| compound | space group | case | functional | remark | result |
|---|---|---|---|---|---|
| Cd2GeSiAs4 | I-4 | O on As's site, in the growth that favours it most | ML-r2SCAN+rVV10 with HSE06 band edges | further charges may be stable | energy of defect formation with the Fermi level at the gap centre 2.51 eV |
| BaZrF6 | Cmme, orthorhombic | aluminum atom occupying a zirconium lattice site, under the most favorable growth conditions for the defect | ML-r2SCAN with HSE06 band edges | further charges may be stable | energy of defect formation with the Fermi level at the gap centre 0.39 eV |
| ZnV2O6 | Pbcn | interstitial K | an ML model of the study of a defect (r2SCAN, against HSE06's band edges, with one trapped carrier's self-interaction removed) | further charges may be stable | mid-gap defect formation energy in the most favourable chemical-potential limit 4.99 eV |
| MgCd7Si4Ge4P16 | P-43m | P vacancy, in the growth that favours it most | ML-r2SCAN+rVV10 with HSE06 band edges | further charges may be stable | energy of defect formation with the Fermi level at the gap centre 1.96 eV |
| CdZnS2 | Pna21 | S vacancy, in the growth that favours it most | ML-r2SCAN+rVV10 with HSE06 band edges | further charges may be stable | energy of defect formation with the Fermi level at the gap centre 1.59 eV |
| Ba3BeSe4 | P-43m, cubic | interstitial hydrogen, under the most favorable growth conditions for the defect | ML-r2SCAN with HSE06 band edges | further charges may be stable | energy of defect formation with the Fermi level at the gap centre 1.13 eV |
| La6WO12 | R-3, rhombohedral | cobalt atom occupying a tungsten lattice site, under the most favorable growth conditions for the defect | ML-r2SCAN with HSE06 band edges | further charges may be stable | energy of defect formation with the Fermi level at the gap centre 1.24 eV |
| SrCaS2 | P4/nmm | interstitial H | an ML model of the study of a defect (r2SCAN+rVV10, against HSE06's band edges) | further charges may be stable | mid-gap defect formation energy in the most favourable chemical-potential limit 1.73 eV |
| SrGaTaO5 | C2/c, monoclinic | nitrogen atom occupying an oxygen lattice site, under the most favorable growth conditions for the defect | ML-r2SCAN with HSE06 band edges | further charges may be stable | energy of defect formation with the Fermi level at the gap centre 2.21 eV |
| Y2Si2S7 | P2_1/m, monoclinic | silicon self-interstitial, under the most favorable growth conditions for the defect | ML-r2SCAN with HSE06 band edges | further charges may be stable | energy of defect formation with the Fermi level at the gap centre 2.40 eV |
| ScSb3S6 | Cmc2_1, orthorhombic | silicon atom occupying a scandium lattice site, under the most favorable growth conditions for the defect | ML-r2SCAN with HSE06 band edges | further charges may be stable | energy of defect formation with the Fermi level at the gap centre 0.58 eV |
| Sr(OH)Br | C2/m | F on O's site, in the growth that favours it most | ML-r2SCAN with HSE06 band edges | further charges may be stable | energy of defect formation with the Fermi level at the gap centre 2.18 eV |